Surrogate-model predictions for materials that may not exist (not calculations):

When the ordered AgSn$_{0.5}$Ge$_{0.5}$O$_2$ (120) surface (Pmn2$_1$, No. 31) (from the bulk band edges) is calculated with ML-DFT-HSE06, the ionization potential is 6.03 eV.
We ran ML-DFT-HSE06 on the BaBiRb (10-10) surface (P-62m, No. 189) (from the bulk band edges) and found that its ionization potential is 2.34 eV.
We ran an ML model of a dielectric-dependent hybrid + SOC on β-Al1.5In0.25Ga0.25O3/β-AlGaO3 on β-Al0.75Ga1.25O3(010) (remark: this method failed a lab check) and found that its hole barrier from the first layer into the second is -0.19 eV.
When the (131) surface of ScWSi3 (Cmcm) is calculated with ML-DFT-r2SCAN, the adsorption energy of H by r2SCAN is -0.53 eV.